Estimates, from a fitted model

For each compound: ML-estimated cell parameter a [Å]; ML-estimated Young's modulus [GPa]; ML-estimated shear modulus [GPa]; ML-estimated microhardness [GPa]; ML-estimated bulk modulus K [GPa]
tetragonal AuP [P4/mmm]: 3.81 65 24.4 2.95 66
cubic Mo₃Ru₇ [Im3̄m]: 4.30 375 141 5.8 290
tetragonal Na₄Mn₃I₁₂ [I4₁/amd]: 8.2 17.1 6.7 0.58 16
hexagonal TbMn₆O₆ [P6/mmm]: 5.66 138 55 6.6 120
tetragonal Bi₀.₈₆Y₀.₁₄VO₄ [I4₁/amd]: 7.9 94 35.5 4.19 90
rhombohedral CuPtO₂ [R3̄m]: 3.11 141 53 6.0 190
HoBrO [P4/nmm]: 3.82 70 28.9 2.73 47
tetragonal Li₉CeTe₆ [I4/m]: 9.1 44.1 18.0 1.68 30
hexagonal MoS₁.₁₄Se₀.₈₆ [P6₃/mmc]: 3.19 90 37.1 4.52 51
cubic Nd₀.₄₂₅Tb₀.₄₂₅Fe₄Sb₁₂ [Im3̄]: 9.5 129 54 4.25 90
MnScSi [I4/mmm]: 4.69 173 70 8.0 110
cubic Al₀.₉₃NiCu₀.₀₇ [Pm3̄m]: 2.94 187 73 2.81 160
cubic DyFe₄Cu₃O₁₀.₂H₁.₈ [Pn3̄]: 8.0 155 58 7.1 160
TmGe2Pd2 [I4/mmm]: 4.19 101 36.2 3.47 120
tetragonal manganese tetrafluoride [I4/mmm]: 5.12 44.5 19.1 2.91 20
cubic AgBa₃Cr₄O₁₂ [Im3̄]: 8.1 145 58 9.1 130